Read every value below as a machine-learned estimate of what the stated method would give, not as a calculation or measurement. Some random noise has been added.

For the nearest-neighbour pair of a single Mn interstitial and Cd substituting for Ge in SiGe, ordered as zinc blende (the real alloy is random) (remark: all defects neutral), the defect-pair binding energy expected from ML-predicted HSE06 is 1.7 eV.
The predicted complex binding energy (sum of the two neutral formation energies minus that of the neutral pair) for the first-neighbour pair formed by a single Zn interstitial and the Mg-on-Si substitution in SiGe (F-43m), using ML-predicted HSE06, is about 2.08 eV.
Using ML-predicted r2SCAN, we find that the energy of segregation (dopant at the optimal interface site minus dopant in the semiconductor) for a single vanadium interstitial at the boundary between Si(110) and a film of Na (remark: an idealized interface) is -1.30 eV.
[ML-predicted HSE06] The binding energy (drop in energy from two distant neutral defects to one neutral pair) for O at an interstitial site paired with the Mo interstitial at nearest-neighbour distance in silicon is 0.11 eV.
Within ML-predicted HSE06, the stepwise interstitial binding energy for germanium containing the Fe_i defect attached to a vacancy whose nearest neighbours include two S (remark: all defects neutral) comes to about 2.6 eV.
Our ML-predicted r2SCAN estimate of the solute segregation energy (energy with the dopant at its preferred interface site less that with it in the semiconductor) for Bi substituting for Si at the LaSn3/Si(110) interface (remark: an idealized interface) is -2.33 eV.
ML-predicted r2SCAN puts the segregation energy (dopant energy at the best interface site minus that inside the semiconductor) for an extra Zr atom between lattice sites at the interface between Y2In and Si(111) (remark: an idealized interface) at -2.5 eV.
Question: For a complex of Ru occupying one Hf site and the Cd_Hf substitutional defect at nearest-neighbour separation in HfO2 (P21/c), what is the neutral-state binding energy in ML-predicted HSE06? Answer: 0.77 eV.
As for Au(111)/BaSO4(100) (baryte structure) with 4.3e14 B atoms per square centimetre between film and substrate (remark: this method failed a lab check: a work of adhesion's change between two substrates), the relaxed work of separation (cost per unit area of detaching the film, with the impurity on the more favourable face) with ML-predicted r2SCAN+rVV10 comes out at 0.51 J/m².
Estimated bulk-to-interface transfer energy (dopant energy at the best interface site minus that in the semiconductor) for C occupying one Si site located at the Si(110)/VSi2 (CrSi2 type) boundary (remark: an idealized interface) (ML-predicted r2SCAN): -1.2 eV.
Going by ML-predicted HSE06, the neutral-pair binding energy (positive when the pair is more stable than its separate neutral parts) for a complex of the Pd_Al substitutional defect and the Co_i defect at nearest-neighbour separation in Al2O3 (C2/m) should be about 2.42 eV.
